Estimates, from a fitted model

For each compound: ML-estimated Debye temperature [kelvins]; ML-estimated average atomic volume [Å³]
Hf0.92Ta0.08 (P63/mmc) | 200 22.1
Y3Be | 270 26.7
NbSiNi2 | 300 12.65
Ca2CuGa3 | 320 20.8
MgRu2B2C | 470 10.60
La5CeSb | 160 35.3
ZnGeSb2 | 260 28.1
Ba0.92Ni4As5.7Sn6.3 | 280 20.7
Si0.81S0.19 | 460 20.2
BaLaCo2 | 150 28.1
CsCd4P3 | 210 25.6
Zr0.8V0.2C | 700 12.28